# Properties predicted by machine learning for possibly hypothetical materials (not simulated directly)

ML-r²SCAN+rVV10 run on a-Bi0.57Ta0.36Hf0.07O1.895 (remark: a learned potential made the glass) finished: formation energy per atom (E_form) = -2.27 eV/atom
ML-r2SCAN meta-GGA run on trigonal Mg3Ti3Al2ZnIr9 (space group P3) finished: modulus of rigidity = 116 GPa
an ML model of a dielectric-dependent hybrid with spin–orbit coupling run on AgTa0.75Nb0.25O3–Y0.5Bi0.5ScO3 heterointerface, coherently strained to (001)-oriented PbHf0.5Ge0.5O3 (remark: this method failed a lab check) finished: valence band offset of AgTa0.75Nb0.25O3 with respect to Y0.5Bi0.5ScO3 = -0.19 eV
ML-r²SCAN+rVV10 run on MgPTe3 in bilayer form (remark: this method failed a lab check) finished: W_sep = 0.247 J/m^2
ML-HSE06 with spin–orbit coupling run on InGaAs (31.25% In)–In0.125Al0.6875Ga0.1875As0.6875Sb0.3125 heterointerface, coherently strained to (001)-oriented GaP0.625Sb0.375 (remark: this method failed a lab check) finished: valence band offset of In0.3125Ga0.6875As with respect to In0.125Al0.6875Ga0.1875As0.6875Sb0.3125 = -0.08 eV
ML-DFT (PBEsol) run on Sc4TaSb3O16 (space group Pmm2) (remark: without LO-TO splitting) finished: ω_max(Γ) = 791 cm⁻¹
ML-r2SCAN meta-GGA run on hexagonal rhenium (Re) (space group P63/mmc), dilute Ge dopant finished: ΔH_sol (elemental solute reference) = 0.62 eV
ML-r²SCAN+rVV10 run on monoclinic Na2BiGaGe4 (space group Cc), (0 1 0) surface finished: surface formation energy = 0.72 J/m^2
ML-r²SCAN with hybrid band edges run on a-Zr0.9Al0.1O1.95/monolayer MoS2 insulator-semiconductor interface (remark: a learned potential made the glass; this method failed a lab check) finished: conduction-edge offset (Zr0.9Al0.1O1.95 relative to MoS2) = 1.90 eV
ML-r²SCAN+D3 run on amorphous Ge33Sb9Se37Te21 (remark: a learned potential made the glass) finished: formation energy per atom (ΔE_f) = -0.08 eV/atom
ML-r²SCAN+rVV10 run on amorphous Cu65Si25W10 oxynitride with 46% N (remark: a learned potential made the glass) finished: ρ = 5.12 g/cm3
an ML model of a dielectric-dependent hybrid with spin–orbit coupling run on NaTaO3–KTa0.25Nb0.75O3 heterointerface, coherently strained to (001)-oriented CaSnO3 (remark: this method failed a lab check) finished: valence band offset of NaTaO3 with respect to KTa0.25Nb0.75O3 = -0.21 eV